Estimates, from a fitted model

Columns: ML-estimated compression modulus [GPa]; ML-estimated isotropic shear modulus [gigapascals]; ML-estimated temperature of fusion [kelvins]; ML-estimated mean atomic volume [Å³]; ML-estimated θ_D [K]
Fe9Mn is 140 78 1632 12.03 437
Rb2C1.8N0.2O4 is 25 10.8 838 16.91 233
Li3C0.1N0.9 is 47 33.7 1059 11.26 665
CeIrGa5 is 110 59 1521 18.56 305
OsAg2O4 is 75 15.5 935 13.73 182
Fe2BaF8 is 45 26.0 988 13.61 324
Y8Nd3I3O15 is 80 38.8 2284 17.43 323
Ti3Si0.32Ge0.68C2 is 180 133 2466 12.18 729
hexagonal AgTi6SiN4 (P6_3/mmc, No. 194) is 200 115 2231 11.77 580
FeBr3O9 is 33 17.7 577 14.77 266
yttrium difluoride is 80 37.9 1478 14.71 386
AgBe2H5 is 38 22.4 668 8.86 402
LaAsSe4 is 37 16.4 1120 27.4 196
MnCoCuNi is 140 63 1369 11.97 383
Bi2MnO4 is 53 26.4 1243 16.09 240
YHgI is 30 15.0 1260 31.0 148